These calculated values have been blurred a little, so none is exact.

Turning to Se on Si's site next to Sn on Si's site in diamond cubic Si (Fd-3m), the approximate HSE06 pair binding energy (positive if bound) for neutral pair from neutral constituents amounts to -0.2 eV.
The table lists the approximate r2SCAN+rVV10 with HSE06 band edges E_F − E_v at the interface for monolayer PbI2 on PtTe2 (remark: this method failed a lab check: a barrier's change between two contacts, against spectra) as 2.0 eV.
The approximate r2SCAN value of the 3D migration barrier for Br hopping between interstitial positions in MgO (charge state +1) (remark: The lowest form's or the saddle's largest moves, in the smaller cell and then in HSE06, add up to over 0.8 Å, so HSE06's value is less sure) is 2.41 eV.
Applied to S_i in the a-Ti0.50(Si,Ge)0.50 layer of a contact to Si0.5Ge0.5 (site 3, coordination 3 Ti + 3 Ge + 2 Si, sample 5), approximate r2SCAN (VASP, relaxed) gives the change in electron Schottky barrier height as 0.00 eV.
Note that the approximate r2SCAN upper bound on the migration barrier in the (0 1 0) plane for Ru hopping between interstitial positions in HfO2 (Pca2_1, no. 29, polar orthorhombic, charge state +2) is about 4.12 eV.
Within approximate HSE06, the pair binding energy (positive if bound) for neutral pair from neutral constituents for Zn on Ga's site next to a vacancy of Ga in wurtzite GaN (P63mc) (remark: Zn_Ga–v_Ga(0) can rearrange into a lower defect; the host may rearrange around Zn_Ga–v_Ga(0); Zn_Ga–v_Ga can rearrange into a lower defect) comes to about 0.78 eV.
Going by approximate HSE06 + SOC, the valence band discontinuity ΔE_v (positive if higher in In0.125Al0.875P) for the interface of In0.125Al0.875P with In0.6875Al0.3125P grown on GaAs(001) should be about -0.1 eV.
